ML estimates for possibly hypothetical materials:

We ran ML-r2SCAN on zirconium hafnium niobium nitride (Zr2Hf3NbN6) [No. 12] and found that its lowest bulk plasmon energy is 4.5 eV.
We ran ML-r2SCAN on K6ZrWS8 [F-43m] and found that its elastic stiffness C11 is 37 GPa.
When face-centered cubic Au(111)/tetragonal LaOBr(001) is calculated with ML-r²SCAN+rVV10, the interface dipole potential is 0.67 eV.
We ran ML-r2SCAN on the Y-Ir-Mo compound Y2Ir5Mo [No. 55] and found that its minimum unscreened plasma frequency is 3.02 eV.